Formula; Space group; Functional; Result
SnAl₄MgTe₈; Imm2, No. 44; ML-HSE06; estimated Eg (with SOC) 1.37 eV
Nb3V2Zn3In2; Cmmm; ML-r²SCAN; compressional wave velocity 5.06 km/s